A fitted model's guesses for known or invented materials (not calculations):

ML-r2SCAN+rVV10 gives the Ag(111)–sinoite-structured Si₂N₂O(110) interface (remark: this method failed a lab check) a work of separation of 1.19 J/m².
ML-r2SCAN+rVV10 gives the Mo(110)–MnP-structured NiGe(210) interface (remark: this method failed a lab check) a work of separation of 3.52 J/m².
ML-r2SCAN+rVV10 gives the Ir(111)–tungsten carbide-structured MoC(101̄0) interface (remark: this method failed a lab check) a work of separation of 5.09 J/m².
ML-r2SCAN+rVV10 gives the Ni(111)–TiSi-terminated Mn5Si3-structured Ti₅Si₃(101̄1) interface (remark: this method failed a lab check) a work of separation of 4.12 J/m².
ML-r2SCAN+rVV10 predicts that the Y(0001)–Al₂O₃(011̄2) (corundum type) interface (remark: this method failed a lab check) has a work of separation of 2.00 J/m².
ML-r2SCAN+rVV10 predicts that the RuAl(110)–FeB-structured TiSi(110) interface (remark: this method failed a lab check) has a work of separation of 3.66 J/m².
ML-r2SCAN+rVV10 predicts that the Co(0001)–M′-fergusonite-structured YTaO₄(1̄11) interface (remark: this method failed a lab check) has a work of separation of 1.13 J/m².
ML-r2SCAN+rVV10 predicts that the Sb(0001)–zircon-structured ZrSiO₄(100) interface (remark: this method failed a lab check) has a work of separation of 0.35 J/m².
ML-r2SCAN+rVV10 gives the Cd(0001)–FeB-structured HfSi(111) interface (remark: this method failed a lab check) a work of separation of 1.54 J/m².
ML-r2SCAN+rVV10 predicts that the K(110)–fluorite-structured PbF₂(111) interface (remark: this method failed a lab check) has a work of separation of 0.55 J/m².
ML-r2SCAN+rVV10 gives Cu(111) on MgF2(101) (rutile structure) (remark: this method failed a lab check) a work of separation of 0.49 J/m².
ML-r2SCAN+rVV10 gives the Ag(111)–Mg-terminated aluminium diboride-structured MgB₂(0001) interface (remark: this method failed a lab check) a work of separation of 2.23 J/m².
ML-r2SCAN+rVV10 predicts that the Na(110)–zircon-structured ZrSiO₄(101) interface (remark: this method failed a lab check) has a work of separation of 1.05 J/m².
ML-r2SCAN+rVV10 gives the Al(111)–Ti-terminated 211 MAX-structured Ti₂AlC(0001) interface (remark: this method failed a lab check) a work of separation of 3.87 J/m².
ML-r2SCAN+rVV10 gives Mo(110) on Co-ended CoSi(111) (FeSi structure) (remark: this method failed a lab check) a work of separation of 4.50 J/m².
ML-r2SCAN+rVV10 predicts that the Os(0001)–CuAl2-structured Ni₂B(112) interface (remark: this method failed a lab check) has a work of separation of 4.80 J/m².